Estimates for ideal, clean interfaces

Task: estimate the ML-estimated r²SCAN+rVV10 result for tetragonal NbP (103) covered by cubic YNi₂ (100).
Answer: work of separation (WoS) 3.3 J/m²

Task: estimate the ML-estimated r²SCAN+rVV10 result for rhombohedral MoB₂ (101̄4) covered by hexagonal Mg (101̄0).
Answer: work of separation (WoS) 2.4 J/m²

Task: estimate the ML-estimated r²SCAN+rVV10 result for Pt(111) on Mo2C(111) (ζ-Fe2N structure) (remark: this method has passed no lab check, and failed one on pairs that react).
Answer: interfacial cleavage energy 4 J/m²

Task: estimate the ML-estimated r²SCAN+rVV10 result for Rh (001) in contact with HfSi₂ (111) (remark: this method has passed no lab check, and failed one on pairs that react).
Answer: interfacial cleavage energy 5.1 J/m²